Estimates for ideal, clean interfaces

surrogate r2SCAN+rVV10 gives a NbIr₃(110)/NbIr(101) junction a work of separation of 5.06 J/m².